Rough figures, taken from calculations and perturbed at random

crystal; space group; system; functional; remark; (3+/4+) transition level above the valence band [eV]
4H-SiC; P63mc; Cl on C's site next to vanadium (V, which isn't a vacancy) on Si's site; approximate DFT-HSE06; "Cl_C–vanadium_Si(+4) may not be converged; at or just beyond a band edge in HSE06"; -0.29